Values estimated by a neural network (not first-principles results)

Compound; Space group; Case; Method; Remark; Result
melt-quenched amorphous Ga₈Si₁₈Sb₁₂Te₆₂; -; -; an ML model of a learned potential; -; density 4.9 g/cm³
C8H10CuN4O6; P-1; (1-10) surface; ML-r2SCAN+rVV10; -; ionization energy 5.9 eV
MoGa₂O₆; Aea2; -; ML-r2SCAN; -; formation energy -2.0 eV per atom
PtS₂(0001) on LiH(100); -; -; ML-r2SCAN+rVV10; this method failed a lab check; work of separation 0.3 J/m²
amorphous Si73W19Ba8 oxide; -; -; ML-r2SCAN+rVV10; a learned potential made the glass; density 3.4 g/cm³
K(110) on KCl(001) (rock salt structure); -; -; ML-r2SCAN+rVV10; this method failed a lab check; work of separation 0.2 J/m²
BaAgInSe₃; P2₁/m; Ag-on-Ba antisite; ML-DD-RSH-CAM; further charges may be stable; transition level above valence band (0/-1) 0.1 eV
Y₂₈Hf₉TaSe₆N₁₄; Cmcm; -; ML-r2SCAN+rVV10; -; shear modulus 73 GPa
FrPS₃; Pnma; -; ML-GW (G0W0 from r2SCAN); -; predicted band gap 4.4 eV
beta-tungsten; -; Ga in dilute solid solution; ML-r2SCAN; -; heat of solution from its element 0.5 eV
HfS₂(0001)/HfS₃(001) interface; -; -; ML-r2SCAN+rVV10 with HSE06 band edges; -; valence offset (film less substrate) -0.2 eV
Gd3NiAlO7; P63; -; ML-r2SCAN+U; -; bulk modulus 140 GPa
YCo₆Ga₆; Immm; -; ML-r2SCAN; -; predicted band gap 0.0 eV
Zn₄CoO₅; P3m1; -; ML-r2SCAN and HSE06; -; electronic permittivity 4.0
ZrS₃ monolayer/Ag(100) interface; -; -; ML-r2SCAN+rVV10 with HSE06 band edges; this method failed a lab check; electron barrier 0.1 eV
Ti₆CTe; R3̄m; -; ML-r2SCAN, from the Fermi surface; -; mean plasma frequency 2.2 eV
Zr5ZnSn3; F-43m; -; ML-r2SCAN+rVV10; -; bulk modulus 113 GPa
Ba₂MgO₂I₂; I4/mmm; -; ML-HSE06; -; electronic permittivity 3.9
a-Fe₆₉Pb₁₄Mo₅B₁₂; -; -; ML-r2SCAN; a learned potential made the glass; density 8.5 g/cm³
ScAlSe₃; Ama2; -; ML-r2SCAN+rVV10 and HSE06; -; electronic permittivity 5.8
PdSe₂(001)/WO₃(001) interface; -; -; ML-r2SCAN+rVV10 with HSE06 band edges; -; valence offset (film less substrate) 1.8 eV
InₓAl₁₋ₓN (x = 0.3125)/InₓAl₁₋ₓN (x = 0.375) heterostructure on GaN(0001); -; -; ML-HSE06 + SOC; this method failed a lab check; hole barrier from the first layer into the second -0.1 eV
TiGe₂O₅; P2₁/c; -; ML-r2SCAN+U+rVV10; -; formation energy -2.2 eV per atom
VO(TeO3); P21/c; -; ML-HSE06; -; electronic permittivity 4.6